# Predictions of a model fitted to DFT for materials that may not exist (not simulated directly)

ML-r2SCAN shifted to the HSE06 gap gives cubic KCaMnPbF₆ in Fm3̄m, no. 225 a direct optical absorption onset E_onset at 1 μm⁻¹ of 4.78 eV.